These calculated values have been blurred a little, so none is exact

| Compound | Symmetry | Case | Functional | Remark | Result |
|---|---|---|---|---|---|
| hexagonal La2O3 | - | Ge on La's site next to Zr on La's site | approximate HSE06 | Ge_La–Zr_La(0) has rearranged away from the named sites; the host may rearrange around Ge_La–Zr_La(0) | 0/-2 level below the conduction band minimum 0.85 eV |
| diamond cubic Si | Fd-3m | nearest-neighbor pair of tin replacing a silicon atom and sulfur in place of one silicon atom | approximate HSE06 | - | energy of the +1/0 transition above the valence band top 0.86 eV |
| monoclinic ZrO2 | - | C on O's site next to Ti on Zr's site | approximate HSE06 | - | transition level below conduction band (+2/-2) 2.76 eV |
| TiO2 | I41/amd | Mo in interstitial configuration in the +6 charge state, anatase | approximate HSE06 | - | migration barrier (in all three dimensions) 2.48 eV |
| β-Ga2O3 | - | nearest-neighbor pair of Mg replacing a Ga atom and a Ge_Ga substitution | approximate HSE06 | - | binding energy (attraction positive) for Ge_Ga(+1) + Mg_Ga(-1) → Ge_Ga–Mg_Ga(0) 0.69 eV |
| wurtzite AlN | P63mc | first-neighbour pair formed by Ti occupying one Al site and Ga at a site normally held by Al | approximate HSE06 | - | position of the 0/-1 level above the VBM 4.77 eV |
| bixbyite In2O3 | - | single N atom replacing O as a nearest neighbour of the F_i defect | approximate HSE06 | N_O–F_i(+3) can rearrange into a lower defect; N_O–F_i(+3) is lower with its parts further apart; N_O–F_i(+1) can rearrange into a lower defect; the host may rearrange around N_O–F_i(+1); N_O–F_i can rearrange into a lower defect | ε(+3/+1) referenced to the valence band edge 0.62 eV |
| SiC | - | Au(i) carrying total charge +1, 4H | approximate HSE06 | - | diffusion barrier (within the (0 0 1) plane) 1.39 eV |
| bulk 2H-WS2 | - | nearest-neighbor pair of a missing W atom and Re replacing a W atom | approximate HSE06 | Re_W–v_W(-3) may not be converged; the donor level of Re_W is probably too deep; v_W(-3) may not be converged | binding energy at E_F = the conduction band's bottom 1.2 eV |
| zinc-blende ZnS | - | first-neighbour pair formed by Cl on the S sublattice and an empty Zn lattice site | approximate HSE06 | - | binding energy of the neutral pair 2.85 eV |
| SiGe, ordered as zinc blende (the real alloy is random) | - | O at an interstitial site and a vacant Si site side by side | approximate HSE06 | v_Si–O_i(-2) can rearrange into a lower defect | binding energy of the complex formed via v_Si(-2) + O_i(0) → v_Si–O_i(-2) 0.72 eV |
| CaF2 | Fm-3m | one F atom in an interstitial position directly beside an empty Ca lattice site | approximate HSE06 | the host may rearrange around v_Ca–F_i(+2); the host may rearrange around v_Ca(+1); a lower state of v_Ca(+1) may be missing; the host may rearrange around F_i(+1) | binding energy (positive if they attract) (v_Ca(+1) + F_i(+1) → v_Ca–F_i(+2)) 0.87 eV |
| rutile SnO2 | - | H_i interstitial beside the O vacancy | approximate HSE06 | the atom fills the vacancy | binding energy (positive if they attract) (Fermi level at the conduction band's bottom) 0.54 eV |
| zinc-blende GaSb | - | nearest-neighbour pair of a single Be atom replacing Ga and a single Be atom replacing Ga | approximate HSE06 | - | stabilization energy of the pair in Be_Ga(-1) + Be_Ga(-1) → Be_Ga–Be_Ga(-2) -0.26 eV |
| beta-Si3N4 | P63/m | C-on-Si substitution next to substitutional Ti on the Si site | approximate HSE06 | - | binding energy, neutral complex from neutral partners 0.58 eV |
| zinc-blende GaAs | F-43m | 1NN complex of a single Mg atom replacing Ga with one N atom in place of a host As atom | approximate HSE06 | - | complex binding energy with E_F at mid-gap 0.93 eV |
| baddeleyite-type HfO2 | - | single S atom replacing O directly beside an extra O atom between lattice sites | approximate HSE06 | S_O–O_i(+6) has rearranged away from the named sites; S_O–O_i(+6) may not be converged; S_O–O_i(+4) has rearranged away from the named sites | transition level above valence band (+6/+4) 0.85 eV |
| zinc-blende ZnSe | - | Al atom occupying a Zn site paired with Al on the Zn site | approximate HSE06 | at or just beyond a band edge in HSE06 | transition level above valence band (+2/0) 2.86 eV |
| zircon (ZrSiO4) | - | complex of an interstitial H atom and a vacancy left by a missing Zr atom at nearest-neighbour separation | approximate HSE06 | - | -1/-3 level relative to the VBM 1.89 eV |
| corundum (Al2O3) | - | F_O-Zr_Al pair | approximate HSE06 | - | location of ε(+2/+1) above the valence band edge 5.54 eV |
| α-quartz SiO2 | P3221 | As_Si-C_O pair | approximate HSE06 | As_Si–C_O can rearrange into a lower defect | complex binding energy for total charge 0 2.99 eV |
| crystalline InGaZnO4, with Ga and Zn ordered in rows | - | H_i interstitial beside substitutional Ga on the Zn sublattice | approximate HSE06 | at or just beyond a band edge in HSE06 | transition level for +2/0 relative to the VBM 3.44 eV |
| cuprite Cu2O | - | substitutional chlorine on the oxygen sublattice next to a nitrogen atom occupying an oxygen site | approximate HSE06 | Cl_O–N_O can rearrange into a lower defect | neutral complex dissociation energy 2.08 eV |
| germanium | - | nearest-neighbour configuration of the Si_Ge substitutional defect and one S atom in place of a host Ge atom | approximate HSE06 | - | ε(+1/0) referenced to the valence band edge 0.95 eV |